## SrZrP2 (strontium zirconium phosphide) (C2/m)
ML-r2SCAN meta-GGA results
B/G: 1.49

## CsCdCa2(BO3)2F (P-31c)
ML-r2SCAN meta-GGA results
B/G: 2.20

## Ga2LaP4Pd14Ta2 (I4/mmm)
ML-r2SCAN meta-GGA results
B/G: 3.15

## HLa4Ni5Pd10 (Pmm2)
ML-r2SCAN meta-GGA results
B/G: 2.82

## Sc-Ni-Sn compound Sc8NiSn2 (C2/m)
ML-r2SCAN meta-GGA results
B/G: 2.08

## Y-Ni-Au compound YNiAu2 (Cmcm)
ML-r2SCAN meta-GGA results
B/G: 3.17

## CrO8RaSe2 (P-31m)
ML-r2SCAN+U results
B/G: 1.99

## AlV3Ga2S2O (P2)
ML-r2SCAN meta-GGA results
B/G: 1.65

## Sr-Pt-V compound SrPtV3 (I4mm)
ML-r2SCAN meta-GGA results
B/G: 2.02

## Mg-Zr-Zn compound Mg2Zr2Zn (I4/mmm)
ML-r2SCAN meta-GGA results
B/G: 1.76

## Ge2IrSc2V2 (I4/mmm)
ML-r2SCAN meta-GGA results
B/G: 1.75

## La-Al-In compound La4Al2In5 (P2/m)
ML-r2SCAN meta-GGA results
B/G: 1.76

## Mn-Zn-Ni-Au compound Mn2Zn4Ni3Au9 (C2/m)
ML-r2SCAN meta-GGA results
B/G: 3.95

## RbLaCdTe3 (Cmcm)
ML-r2SCAN+rVV10 results
B/G: 1.90

## Na3Ga3Te4Se2 (Cc)
ML-r2SCAN+rVV10 results
B/G: 2.55

## MgBa4S5 (magnesium barium sulfide) (P-1)
ML-r2SCAN meta-GGA results
B/G: 1.84